Approximate values: calculated results with some random noise added.

With approximate HSE06, the binding energy (positive if they attract) (between neutral defects) for the lithium-beryllium pair (Liᵢ–Be_Ga) in GaAs is about 1.95 eV.
This section concerns carbon substituted for arsenic at the interface of Al₀.₅Ga₀.₅As grown on GaAs(001) (sheet concentration of 1.56×10¹⁴ atoms/cm²), whose segregation energy (from the interior of Al0.5Ga0.5As) in approximate HSE06 is about -0.07 eV.
Next is the Si₀.₇₅Ge₀.₂₅/Si(110) heterojunction with Br incorporated interstitially at the interface (sheet concentration of 1.19×10¹⁴ atoms/cm²) (remark: another sort of site lies lower; the alloy is an ordered stand-in), where approximate HSE06 puts the segregation energy (from the interior of Si0.75Ge0.25) at about -0.01 eV.
For interstitial nickel (Niᵢ) diffusion in orthorhombic YF₃ (Pnma, orthorhombic, q = 0), we find the approximate r2SCAN migration barrier (along [0 1 0]) to be 0.77 eV.
If approximate r2SCAN+rVV10 with HSE06 band edges is used for CoSi₂(110) deposited on polar orthorhombic ZrO₂(110) (remark: this method failed a lab check: a barrier's change between two metals on one substrate), the resulting hole barrier is 3.73 eV.
The approximate r2SCAN+rVV10 with HSE06 band edges prediction for the hole barrier of the CoSi₂(111)/1L-α-In₂Se₃ (octahedral In down) contact (remark: the sheet didn't stay whole; this method failed a lab check: a barrier's change between two contacts, against spectra) is 2.09 eV.
With the approximate HSE06 functional, the segregation energy (from the interior of Al0.25Ga0.75As) for Se in place of As at the interface of Al0.25Ga0.75As on GaAs(001) (1.56×10¹⁴ per cm²) works out to 0.00 eV.
Using approximate r2SCAN+rVV10, we find that the work of separation for Mo₂C(010)/ZnSb₂O₆(101) (remark: this method failed a lab check: work of separation) is about 2.9 J/m².
The value we adopt for the approximate HSE06 binding energy (positive if they attract) (Fermi level at the host's own trapped hole's level) of the gallium-aluminum pair (Ga_Hf–Al_Hf) in ordered Hf₀.₅Zr₀.₅O₂ (Pc, monoclinic, ordered alloy) (remark: the host may rearrange around Al_Hf–Ga_Hf(0); the host may rearrange around Al_Hf(+1); the host may rearrange around Ga_Hf(+1)) is 0.93 eV.
System: Sb substituting for Si in the amorphous Ti₀.₅₀(Si,Ge)0.50 contact film on Si₀.₅Ge₀.₅ (site 22 with 7 Ti, 1 Ge and 1 Si neighbors, wide sample 4); functional: approximate r2SCAN (Ansatz, on VASP's structure, k points: 3, spin orbit: False); segregation energy from the bulk: about -0.8 eV.
With approximate HSE06, the binding energy (positive if they attract) (between neutral defects) for the vacancy-zinc pair (v_O–Zn_Ga) in β-Ga₂O₃ is about 1.59 eV.
